Predictions of a model fitted to DFT for materials that may not exist (not calculations).

ML-r²SCAN gives trigonal V<sub>2</sub>Ba<sub>4</sub>O<sub>9</sub> in P-3c1 a static dielectric constant ε<sub>0</sub> of 26.9.
ML-r²SCAN+rVV10 with HSE06 band edges predicts that rock-salt MgO(100) with a cubic SrHg(111) overlayer (remark: this method failed a lab check) has an electron injection barrier of 2.70 eV.
ML-HSE gives amorphous Ta34Si23Mg23Sr20 oxide (remark: a learned potential made the glass) a predicted bandgap with tail states of 5.15 eV.
ML-r²SCAN gives RbSrF3 in P1 a static dielectric constant ε<sub>0</sub> of 7.1.
ML-r²SCAN+rVV10 gives triclinic C<sub>14</sub>H<sub>28</sub>N<sub>2</sub>O<sub>6</sub> in P-1 an electron effective mass of 6.0 m₀.
ML-r²SCAN predicts that oxygen in aluminum at 700 K has a segregation free energy at grain boundaries (ΔF<sub>seg</sub>) of -0.31 eV.
ML-HSE gives monoclinic Sn<sub>2</sub>In<sub>3</sub>Na<sub>2</sub>Cl<sub>9</sub> in P2<sub>1</sub>/m an optical dielectric constant of 3.93.
ML-r²SCAN predicts that a neutral V<sub>Si</sub> center in tetragonal Y<sub>5</sub>Si<sub>3</sub> in I4/mcm (silicon-rich environment) has a formation energy of 2.89 eV.
ML-r²SCAN gives the BeTe(110)–ScB<sub>2</sub> interface an interfacial energy of 0.94 J/m^2.
ML-r²SCAN gives orthorhombic ScBiO<sub>4</sub> in Cmmm a static dielectric constant ε<sub>0</sub> of 17.4.
ML-r²SCAN+rVV10 predicts that a-Ge<sub>63</sub>Sb<sub>14</sub>Te<sub>23</sub> (remark: a learned potential made the glass) has an E-modulus of 46.8 GPa.
ML-r²SCAN gives tetragonal Zr<sub>2</sub>AlSiSe<sub>2</sub> in P-4m2 (remark: without LO-TO splitting) a top zone-centre optical mode of 359 1/cm.
ML-r²SCAN gives orthorhombic La<sub>4</sub>N<sub>2</sub>S<sub>3</sub> in Pnnm a directionally averaged lattice thermal conductivity κ<sub>l</sub> at 300 K for a monoisotopic composition (Peierls–Boltzmann equation, r2SCAN) of 3.04 W/mK.
ML-r²SCAN gives orthorhombic GaAl<sub>7</sub>Mg<sub>24</sub>Ba<sub>4</sub> in Cmcm a predicted electronic band gap of 0.00 eV.
ML-HSE predicts that AgMnN4H4 in P-1 has a predicted electronic band gap of 1.88 eV.
ML-r²SCAN gives MgPtMoO6 in P21/m (at 300 K) a κ<sub>L</sub> (isotopically pure) of 9.2 W/mK.